- cubic zinc hexafluorogermanate (ZnGeF6) [Fm-3m, no. 225]: ML-r2SCAN+rVV10 and HSE06 electronic part of the relative permittivity (εel) 2.04
- Nb4Pd3Ir [P-3m1]: ML-r²SCAN bulk resistivity at room temperature 24.9 micro-ohm cm